Estimates, from a fitted model

For each compound: ML-estimated elastic constant C44 [gigapascals]; ML-estimated formation enthalpy [eV atom⁻¹]; ML-estimated Debye temperature [K]; ML-estimated atomic volume [Å³]
PrCu6Sn6 | 42 -0.22 270 19.05
Al0.8Co6.32Mo0.352Ta0.528 (Pm-3m) | 130 -0.14 430 11.81
TiNi2H (titanium nickel hydride) | 80 -0.39 420 9.79
Si0.85Ge0.15AlAg2 (Fm-3m) | 46 -0.02 240 16.72
WB0.384C0.576 | 200 -0.24 510 10.53
P0.04As0.96 | 20 0.01 250 22.7
LaSi3 | 56 -0.51 410 19.57
MnBr (manganese bromide) | 12 -0.84 180 24.3
intermetallic Cr0.17V0.83 | 43 -0.03 410 13.44
Sc2AlP3O12 | 59 -3.15 630 12.59
intermetallic Fe0.12Ag0.88 | 48 0.12 220 16.74
Mn3Al2(GeO4)3 | 90 -2.44 610 10.37
Na2PdBr6 (sodium palladium bromide) | 7.3 -0.99 140 28.6
intermetallic HoCu6.38Ga5.62 | 57 -0.28 350 14.50
V5OC2 | 120 -0.94 620 10.35
Fe1.945P0.0066As0.0263O3 | 79 -1.71 570 10.20